## NaGeB3 (space group R-3m), P dopant on a B site (PB), in the growth that favours it most
ML-r²SCAN with HSE06 band edges results
remark: further charges may be stable
ΔH_f (E_F = E_VBM + E_g/2): 2.7 eV

## IrAsSe (space group R-3), H in an interstitial position (H_i)
an ML model of the study of a defect (r²SCAN, against HSE06's band edges) results
remark: further charges may be stable
defect formation energy (DFE) with E_F at the center of the band gap, under defect-favoring growth conditions: 1.6 eV

## CdTe (space group F-43m), vacancy on the Te sublattice (VTe), in the growth that favours it most
ML-r²SCAN+rVV10 with HSE06 band edges results
remark: further charges may be stable
ΔH_f (E_F = E_VBM + E_g/2): 1.7 eV

## GaP (space group P6_3mc), Ag dopant on a Ga site (AgGa)
an ML model of the study of a defect (r²SCAN, against HSE06's band edges) results
remark: further charges may be stable
defect formation energy (DFE) with E_F at the center of the band gap, under defect-favoring growth conditions: 1.3 eV

## AgSbSe2 (space group C2/c), Ag self-interstitial (Ag_i), in the growth that favours it most
ML-r²SCAN with HSE06 band edges results
remark: further charges may be stable
ΔH_f (E_F = E_VBM + E_g/2): 0.6 eV

## YTe2 (space group C2/m), Co in an interstitial position (Co_i)
an ML model of the study of a defect (r²SCAN, against HSE06's band edges) results
remark: further charges may be stable
defect formation energy (DFE) with E_F at the center of the band gap, under defect-favoring growth conditions: 1.3 eV

## HfMg3Be8Zn2O15 (space group Pm), vacancy on the O sublattice (VO), in the growth that favours it most
ML-r²SCAN with HSE06 band edges results
remark: further charges may be stable
ΔH_f (E_F = E_VBM + E_g/2): 2.2 eV

## Sc3IrO6 (space group R-3), Zr on Sc's site, in the growth that favours it most
ML-r²SCAN with HSE06 band edges results
remark: further charges may be stable
ΔH_f (E_F = E_VBM + E_g/2): 1.8 eV

## BaMoO4 (space group I41/a), interstitial H, in the growth that favours it most
ML-r²SCAN with HSE06 band edges results
remark: further charges may be stable
ΔH_f (E_F = E_VBM + E_g/2): 0.7 eV

## Cu2ThTe2Se (space group C2/m), Te on the Se site (TeSe), in the growth that favours it most
ML-r²SCAN with HSE06 band edges results
remark: further charges may be stable
ΔH_f (E_F = E_VBM + E_g/2): 0.0 eV

## Mg8B5N10I (space group Imma), Si dopant on a B site (SiB), in the growth that favours it most
ML-r²SCAN with HSE06 band edges results
remark: further charges may be stable
ΔH_f (E_F = E_VBM + E_g/2): 2.8 eV

## BiS2 (space group C2/m), Br dopant on a S site (BrS), in the growth that favours it most
ML-r²SCAN+rVV10 with HSE06 band edges results
remark: further charges may be stable
ΔH_f (E_F = E_VBM + E_g/2): 0.9 eV

## Cd2SeS (space group P3m1), Cl on S's site, in the growth that favours it most
ML-r²SCAN+rVV10 with HSE06 band edges results
remark: further charges may be stable
ΔH_f (E_F = E_VBM + E_g/2): -0.1 eV

## SrAl2Sb2O7 (space group R32), Cl dopant on an O site (ClO), in the growth that favours it most
ML-r²SCAN with HSE06 band edges results
remark: further charges may be stable
ΔH_f (E_F = E_VBM + E_g/2): 1.8 eV

## CaCdO2 (space group Cm), interstitial Cd, in the growth that favours it most
ML-r²SCAN with HSE06 band edges results
remark: further charges may be stable
ΔH_f (E_F = E_VBM + E_g/2): 1.1 eV

## Sr3Bi2Se6 (space group C2/m), Bi vacancy, in the growth that favours it most
ML-r²SCAN+rVV10 with HSE06 band edges results
remark: further charges may be stable
ΔH_f (E_F = E_VBM + E_g/2): 1.6 eV